ML SnSe on a VTe2 electrode
functional: ML-r2SCAN+rVV10 with HSE06 band edges
remark: this method failed a lab check
electron barrier: 1.34 eV